Within ML-r2SCAN+rVV10, the (111) surface of PbAu2S2 (space group Pnma) is found to have an ionization potential of 5.1 eV. Within ML-DFT-r2SCAN, the (11-21) surface of SrY2O4 (space group P-6) is found to have an ionization potential of 4.7 eV.